Every entry in this file is a machine-learned estimate of what the listed functional would return, not a calculated or measured result. Some random noise has been added.

For a single C interstitial at the buried interface of CoSi-covered SiGe(110) (remark: an idealized interface), the segregation energy (energy change on moving the dopant from inside the semiconductor to its most stable interface site) expected from surrogate r2SCAN is -2.4 eV.
For a single Sn atom replacing Ge at the boundary between Ge(111) and a film of C49-TiSi2 (C49) (remark: an idealized interface), we find the surrogate r2SCAN interface segregation energy (referenced to the dopant inside the semiconductor, negative if the best interface site attracts it) to be about 0.0 eV.
The surrogate r2SCAN best-site segregation energy (interface minus semiconductor interior) for the P_Si substitutional defect at the junction of Lu (hcp) and Si(111) (remark: an idealized interface) is -0.76 eV.
Applied to substitutional Te placed at the IrSi-on-Si(110) interface (remark: an idealized interface), surrogate r2SCAN gives the bulk-to-interface transfer energy (dopant energy at the best interface site minus that in the semiconductor) as -2.0 eV.
Surrogate r2SCAN predicts the best-site segregation energy (interface minus semiconductor interior) for substitutional Zn on the Si site at the plane of contact between W and SiGe(001) (remark: an idealized interface) to be about -0.87 eV.
